compound  space group  theory  estimated energy gap [eV]
AlCCl6F  P-1  ML-DFT-HSE06  5.58
tetragonal ScMg₄Rh₅  P4/mmm  ML-DFT-HSE06  0.00